Machine-learning estimates, not calculations

According to surrogate HSE06, the zinc-calcium pair (Zn_Si–Ca_Si) in Si (silicon) has a binding energy Eb for EF at the VBM (> 0 is attractive) of 2 eV.
At the ML-predicted HSE06 level, the hydrogen-chromium pair (H_i–Cr_i) in baddeleyite-type hafnia shows a binding energy Eb for Cr_i′ + H_i′ -> (Cr_i–H_i)′′ (> 0 is attractive) of 0.09 eV.